Machine-learning estimates, not calculations

We ran ML-predicted HSE06 hybrid DFT on interstitial vanadium paired with calcium on the hafnium site in monoclinic HfO2 in P21/c (remark: shallow levels aren't counted) and found that its trap level Et − Ev (-2/-3) is 5.39 eV.

When the Cd_Si-Cl_i complex in 4H-SiC is calculated with ML-HSE06 (remark: shallow levels aren't counted), the 0/-1 level relative to the VBM is 0.84 eV.

When P substituting for Zr paired with a Na atom at an interstitial site in baddeleyite (ZrO2) is calculated with ML-HSE06 (remark: shallow levels aren't counted), the thermodynamic charge transition level (+2/0) from the valence band is 3.91 eV.

When the nearest-neighbour configuration of the Zr_Si substitutional defect and the Re-on-Si substitution in low quartz (SiO2) is calculated with estimated HSE06 (remark: shallow levels aren't counted), the thermodynamic charge transition level (+2/+1) from the valence band is 1.75 eV.

We ran surrogate HSE06 on the 1NN complex of the Mn-on-Ga substitution with Te substituting for N in hexagonal GaN (remark: shallow levels aren't counted) and found that its transition level for +1/0 relative to the VBM is 1.56 eV.

We ran ML-predicted HSE06 on the Re_Al-Sb_Al pair in θ-Al2O3 in C2/m (remark: shallow levels aren't counted) and found that its +3/+2 ionization level above the VBM is 2.91 eV.

We ran estimated HSE06 on the nearest-neighbour configuration of substitutional Fe on the Al site and substitutional Nb on the Al site in rhombohedral LaAlO3 (remark: shallow levels aren't counted) and found that its transition level above valence band (+4/+3) is 0.06 eV.

When sodium at an aluminum site next to a chlorine atom at an interstitial site in w-AlN is calculated with ML-estimated HSE06 (remark: shallow levels aren't counted), the transition level for 0/-1 relative to the VBM is 1.29 eV.

We ran ML-estimated HSE06 on a complex of boron in place of one gallium atom and titanium replacing a gallium atom in monoclinic Ga2O3 (remark: shallow levels aren't counted) and found that its transition level above valence band (+1/0) is 3.54 eV.